Surrogate-model predictions

Formula; Space group; Case; Theory; Binding energy (positive if they attract) (Ca_Hf(-2) + W_Hf(0) → Ca_Hf–W_Hf(-2)) [eV]
HfZrO4; Pc; complex of substitutional Ca on the Hf sublattice and W in place of one Hf atom, an ordered alloy; ML-estimated HSE06; 0.07